Surrogate-model predictions

{"compound": "I-42d ZnSiAs2(101) on Pm-3m BaSnO3(110)", "method": "estimated r2SCAN+rVV10", "work of separation W_sep [J/m2]": 0.88}
{"compound": "L12 CuAu3(100) grown on tetragonal MoSi2(110)", "method": "estimated r2SCAN+rVV10", "work of separation W_sep [J/m2]": 3.15}
{"compound": "tetragonal Ir3Si(101) grown on β-WP2(010)", "method": "estimated r2SCAN+rVV10", "work of separation W_sep [J/m2]": 3.17}
{"compound": "bcc W(110) grown on cubic MgAu(100)", "method": "estimated r2SCAN+rVV10", "work of separation W_sep [J/m2]": 3.07}
{"compound": "rhombohedral Ni3C(11-23) grown on tetragonal Ba4Sb2O(001)", "method": "estimated r2SCAN+rVV10", "remark": "this method failed a lab check: work of separation", "work of separation W_sep [J/m2]": 1.54}
{"compound": "cubic SrS(100) grown on cation-ordered rock-salt Li3NbO4(100)", "method": "estimated r2SCAN+rVV10", "work of separation W_sep [J/m2]": 0.48}
{"compound": "tetragonal Ti2N(110) grown on stannite Cu2CdSnTe4(101)", "method": "estimated r2SCAN+rVV10", "remark": "this method failed a lab check: work of separation", "work of separation W_sep [J/m2]": 3.26}
{"compound": "cubic ScAl3(111) grown on cubic LaMg(110)", "method": "estimated r2SCAN+rVV10", "work of separation W_sep [J/m2]": 2.01}
{"compound": "hexagonal TiSe(10-10) grown on rock-salt NdTe(100)", "method": "estimated r2SCAN+rVV10", "work of separation W_sep [J/m2]": 0.85}
{"compound": "fcc Ag(100) grown on tetragonal TiSb2(110)", "method": "estimated r2SCAN+rVV10", "work of separation W_sep [J/m2]": 1.71}
{"compound": "cubic MgPd(111) grown on rhombohedral Sb2Te3(0001)", "method": "estimated r2SCAN+rVV10", "remark": "this method failed a lab check: work of separation", "work of separation W_sep [J/m2]": 1.55}
{"compound": "hexagonal YB2(11-20) grown on β′-NbRu(111)", "method": "estimated r2SCAN+rVV10", "work of separation W_sep [J/m2]": 3.95}
{"compound": "1T'-MoTe2(001) grown on CsCl-type TbZn(100)", "method": "estimated r2SCAN+rVV10", "work of separation W_sep [J/m2]": 1.93}
{"compound": "tetragonal HfH2(101) grown on monoclinic Ca3V2O8(11-2)", "method": "estimated r2SCAN+rVV10", "remark": "this method failed a lab check: work of separation", "work of separation W_sep [J/m2]": 1.34}
{"compound": "hexagonal LaGa2(10-12) grown on TiSi2(001) (Fddd)", "method": "estimated r2SCAN+rVV10", "work of separation W_sep [J/m2]": 2.07}
{"compound": "orthorhombic ZrSi(010) grown on cubic LuPd(100)", "method": "estimated r2SCAN+rVV10", "work of separation W_sep [J/m2]": 2.78}